Estimated by a model fitted to DFT

hafnium oxide in Pca2₁, beryllium–molybdenum defect pair (Beᵢ–Mo_Hf)
functional: surrogate HSE06
binding energy of the complex (positive = bound) for Mo_Hf⁰ + Beᵢ⁰ → (Mo_Hf-Beᵢ)⁰: 0.64 eV

4H-silicon carbide in P6₃mc, vacancy–tellurium defect pair (VSi–TeC)
functional: ML-estimated HSE06
binding energy of the complex (positive = bound) for Te_C⁰ + Va_Si⁻² → (Te_C-Va_Si)⁻²: 5.78 eV

w-aluminum nitride, nitrogen–manganese defect pair (Nᵢ–Mn_Al)
functional: estimated HSE06
binding energy of the complex (positive = bound) for Mn_Al⁺¹ + Nᵢ⁺¹ → (Mn_Al-Nᵢ)⁺²: 0.35 eV